Predictions of a model fitted to DFT for real and hypothetical materials (not first-principles results):

* Sn2Mn3O8 [C2/m, no. 12]: ML-r2SCAN+U (remark: without LO-TO splitting) ω_max(Γ) 681 1/cm
* Tl(0001)/ZnTiO3(10−14) interface: ML-r2SCAN+rVV10 with HSE06 band edges Ec − EF at the interface 0.9 eV
* VCoNi2 [I-4m2, no. 119]: ML-r2SCAN intraband plasma frequency 3.8 eV
* Mg3Ti11In21As [P6_3/mmc, no. 194], (10-12) slab: ML-r2SCAN WF 4.1 eV
* CaCo2Si2 [I4/mmm, no. 139]: ML-r2SCAN orientation-averaged linear expansion coefficient α(300 K) 10 ×10⁻⁶ K⁻¹
* monolayer SnO on Sb(0001): ML-r2SCAN+rVV10 work per unit area to rigidly separate the interface 0.2 J m⁻²
* interface between crystalline Al3La and ZrO2: ML-r2SCAN (remark: a learned potential made the glass; this method failed a lab check) gate electrode EWF 3.6 eV
* MnB4O2N4 [P-1, no. 2], neutral nitrogen vacancy, N-rich conditions: ML-r2SCAN E_f 5.1 eV
* interface between largely disordered BaRu and Al2O3: ML-r2SCAN (remark: a learned potential made the glass) unrelaxed Wad 2.5 J m⁻²
* BaPtH4 [Immm, no. 71]: ML-r2SCAN mean κ_lat at room temperature with no phonon–isotope scattering (r2SCAN phonon BTE) 4 W/m·K
* La4Rh3 on c-BN(110): ML-r2SCAN with HSE06 band edges (remark: this method failed a lab check) Ec − EF at the interface 2.2 eV
* ordered PSe1.5S1.5 [Pm, no. 6]: ML-r2SCAN electronic part of the relative permittivity (εel) 5.3